Please note that all values here are machine-learned estimates of the indicated method's results, not actual calculations or measurements. Some random noise has been added.

The binding energy of the complex (isolated defects minus complex) for neutral pair from neutral constituents that surrogate HSE assigns to Cu on Si's site next to Y on Si's site in diamond cubic Si (Fd-3m) is 2.0 eV.
The entry for a Ba–Pd defect pair (Ba_Ge–Pd_Si) in zinc-blende SiGe (F-43m, an ordered alloy) records the surrogate HSE complex binding energy for neutral defects (positive if bound) as 2.1 eV.
The surrogate HSE functional places the pair binding energy (> 0 is attractive) for neutral defects for the Pd–Bi complex (Pdᵢ–Bi(Ge)) in zinc-blende SiGe (F4̄3m, no. 216, ordered alloy phase) at 0.4 eV.
Surrogate HSE puts the total cluster binding energy for the vacancy-centred PAl2V cluster in diamond cubic Si (remark: all defects neutral) at 4.14 eV.
This section concerns the nitrogen-ruthenium pair (N_Si–Ru_i) in silicon-I, whose E_bind for neutral defects (energy cost of separating the pair) in surrogate HSE is 1.70 eV.
Checked the surrogate HSE binding energy (positive if they attract) (between neutral defects) for the (Ni_Ge + Nb_Si) complex in zinc blende SiGe (compositionally ordered alloy) and got about 1.8 eV.
Result for a B_i-Pd_Ge pair in Ge, surrogate HSE level, binding energy (positive if they attract) (between neutral defects): 2.6 eV.
What does surrogate HSE give for the binding energy E_b (isolated defects minus complex) for neutral pair from neutral constituents of a vacancy of Ge next to Pd on Si's site in zinc-blende SiGe (F-43m, an ordered alloy)? about 2.65 eV.
